Task: estimate the ML-r2SCAN+rVV10 result for SnBa₂Te₂S₂ (space group P2₁/m).
Answer: single-crystal elastic constant C33 55 GPa

Q: What does ML-r2SCAN+rVV10 give for Al5Sb3Te2S (space group Pmm2)?
A: The single-crystal elastic constant C33 is 65 GPa.

Task: estimate the ML-r2SCAN+rVV10 and r2SCAN result for Ba₄GeS₅ (space group I4).
Answer: single-crystal elastic constant C33 89 GPa

Q: What does ML-r²SCAN give for Bi₂Pd₈Te (space group C2/m)?
A: The single-crystal elastic constant C33 is 165 GPa.

Task: estimate the ML-r²SCAN result for BaNbCr₂P₃Ir (space group I4/mmm).
Answer: single-crystal elastic constant C33 122 GPa

Task: estimate the ML-r²SCAN result for Nb₆NaKO₁₆ (space group I2₁2₁2₁).
Answer: single-crystal elastic constant C33 323 GPa

Q: What does ML-r²SCAN give for GaCuNiZrGe (space group P4/nmm)?
A: The single-crystal elastic constant C33 is 205 GPa.

Q: What does ML-r²SCAN give for NiTaZrP (space group P2₁/m)?
A: The single-crystal elastic constant C33 is 321 GPa.

Task: estimate the ML-r²SCAN result for Ti₉CeGe₂ (space group I4₁/amd).
Answer: single-crystal elastic constant C33 168 GPa

Task: estimate the ML-r²SCAN result for Hg₃CuPd₅ (space group Cmmm).
Answer: single-crystal elastic constant C33 174 GPa

Task: estimate the ML-r²SCAN result for Ag₃Pd₂Sr (space group P6/mmm).
Answer: single-crystal elastic constant C33 169 GPa

Task: estimate the ML-r²SCAN result for Zn₅La₄Sr (space group P4/mmm).
Answer: single-crystal elastic constant C33 66 GPa